Ag5(VO4)Se (space group P4/nmm, no. 129), (112) face, from the bulk band edges
functional: ML-r²SCAN
VBM depth below vacuum: 5.3 eV

ZnSe (space group P63mc, no. 186), (11-20) face, from the bulk band edges
functional: ML-HSE06
VBM depth below vacuum: 6.3 eV